ML estimates for possibly hypothetical materials (not simulated directly):

| Crystal | Symmetry | Case | Functional | Remark | Result |
|---|---|---|---|---|---|
| YHfZrGa5Au | No. 15 | - | ML-r2SCAN | - | predicted bandgap energy 0.00 eV |
| Ba3Te3O10 | No. 154 | - | ML-r2SCAN | - | average lattice thermal conductivity κ_L at room temperature without isotope scattering (Boltzmann transport equation, r2SCAN) 0.88 W/(m·K) |
| Cu3Cr2CO6 | C2/m | - | ML-r2SCAN | - | bulk modulus B 163 GPa |
| Zr–Ti–La–O glass (15.7 at.% Zr, 9.8 at.% Ti, 9.4 at.% La and 65.1 at.% O) | - | - | ML-r²SCAN+rVV10 | a learned potential made the glass | elastic modulus (E) 113 GPa |
| YMg4Cu | Pmma | - | ML-r2SCAN | - | predicted bandgap energy 0.00 eV |
| ZrGe7O16 | C2 | - | ML-HSE06 | - | ion-clamped dielectric constant 2.69 |
| TiFe2 on CdTe(001) | - | - | ML-r²SCAN with HSE06 band edges | this method failed a lab check | E_c − E_F at the interface 0.49 eV |
| MnAlCl5·2H2O | No. 74 | - | ML-HSE06 | - | ion-clamped dielectric constant 2.67 |
| KInMo2O8 | P-1 | - | ML-r2SCAN | - | hole mass 9.4 m_e |
| BaO3 | No. 41 | - | ML-DD-r²SCANH with spin-orbit coupling | - | predicted bandgap energy 6.61 eV |
| LaLuO3/KNbO3 on SrSnO3(001) | - | - | an ML model of a dielectric-dependent hybrid+SOC | this method failed a lab check | valence band offset ΔE_v (positive if lower in KNbO3) 0.21 eV |
| C8H6N4OS | No. 2 | - | ML-r²SCAN+rVV10 | - | hole mass 6.5 m_e |
| TaRh3 on GaAs(001) | - | - | ML-r²SCAN with HSE06 band edges | this method failed a lab check | E_c − E_F at the interface 0.62 eV |
| Ba3As5H2Ru3Rh2 | P4/nmm | - | ML-r2SCAN | - | plasma frequency ω_p 3.02 eV |
| BaGe2As2 | No. 105 | Sn substituting for As | ML-HSE06 | further charges may be stable | (0/1-) charge transition level above the VBM 0.29 eV |
| amorphous Ge14Te65Se21 | - | - | ML-r2SCAN | a learned potential made the glass | ε_s 24.4 |
| KNaLiAs | R3m | As vacancy | ML-DD-RSH-CAM | further charges may be stable | (1+/0) charge transition level above the VBM 1.63 eV |
| YBiO3 | No. 62 | - | ML-HSE06 | - | predicted bandgap energy 3.98 eV |
| Zn–Ga–O glass (41 at.% Zn, 7.2 at.% Ga and 51.8 at.% O) | - | - | ML-r²SCAN+rVV10 | a learned potential made the glass | energy of formation from the elements -1.62 eV atom⁻¹ |
| Na2In2GeS6 | No. 9 | - | ML-r²SCAN+rVV10 | - | bulk modulus B 25.8 GPa |
| CsSb2Cl7 | No. 42 | - | ML-r²SCAN+rVV10 | without LO-TO splitting | highest phonon wavenumber at q = 0 (without LO–TO splitting) 313 1/cm |
| Pd | No. 194 | dilute As solute | ML-r2SCAN | - | impurity solution energy relative to its pure element -1.04 eV |
| SrCaHfTiO6 | No. 216 | neutral O monovacancy, O-rich | ML-r2SCAN | - | ΔE_f 6.26 eV |
| Si3BC3P | No. 160 | - | ML-r2SCAN | - | G 182 GPa |
| Zn(0001) on SiC(10−10) (4H structure) | - | - | ML-r²SCAN+rVV10 with HSE06 band edges | - | E_c − E_F at the interface 1.64 eV |
| α-Ga(001) contact to antifluorite sodium oxide (111) | - | - | ML-r²SCAN+rVV10 with HSE06 band edges | this method failed a lab check | E_c − E_F at the interface 0.98 eV |
| Zr2AlSiNi2 | No. 160 | - | ML-r2SCAN | - | bulk modulus B 149 GPa |
| La–Ge–O–N glass (24.3 at.% La, 16.9 at.% Ge, 35.9 at.% O and 22.9 at.% N) | - | - | ML-HSE06 | a learned potential made the glass | predicted band gap including tail states 3.54 eV |
| β-AlInxGa1−xO3 (x = 0.25)/β-Al1.25In0.25Ga0.5O3 heterojunction, (001) orientation, at the in-plane lattice constant of β-Al1.25In0.5Ga0.25O3 | - | - | an ML model of a dielectric-dependent hybrid+SOC | this method failed a lab check | valence band offset ΔE_v (positive if lower in β-Al1.25In0.25Ga0.5O3) 0.09 eV |
| SbN | No. 227 | - | ML-r²SCAN, averaged at 300 K, over all directions | - | ⟨m_h*⟩ 0.55 m_e |
| I4/m Nb5Te4(110) on Pm-3n V3Sn(100) | - | - | ML-r²SCAN+rVV10 | this method failed a lab check | work of separation 1.81 J/m² |
| Y6Sn4SiTe | No. 63 | - | ML-r²SCAN, quasi-harmonic to first order | - | mean linear thermal expansion coefficient at room temperature from r2SCAN 12.2 ×10⁻⁶ K⁻¹ |